formula  space group  theory  spin splitting of the valence band [meV]
FPoSr  No. 12  ML-r²SCAN with spin–orbit coupling  0.00
O8PbSrW2  No. 82  ML-r²SCAN with spin–orbit coupling  16.81
CsTl3(SeO3)2F6  P-3m1  ML-r²SCAN with spin–orbit coupling  0.00
CsO6Po2Tl3  No. 147  ML-r²SCAN with spin–orbit coupling  0.00
Ca2FH3O3  No. 62  ML-r²SCAN with spin–orbit coupling  0.00
Cs3NaEr2Br6Cl6  R-3  ML-r²SCAN with spin–orbit coupling  0.00
Cd2Pb3O8  C2/m  ML-r²SCAN with spin–orbit coupling  0.00
Ag2MgS3SnTe  No. 8  ML-r²SCAN with spin–orbit coupling  8.91
C22H24Ta2O8  No. 2  ML-r²SCAN with spin–orbit coupling  0.00
CsEuS4Si  No. 19  ML-r²SCAN with spin–orbit coupling  2.31
F4Zr  No. 141  ML-r²SCAN with spin–orbit coupling  0.00
AlAg7H12C10N  No. 1  ML-r²SCAN with spin–orbit coupling  3.18